Surrogate-model predictions

{"formula": "hexagonal GaN", "case": "Br on N's site next to C on N's site", "xc": "ML-estimated HSE06", "remark": "shallow levels aren't counted", "E_C − ε(+2/+1) [eV]": 3.11}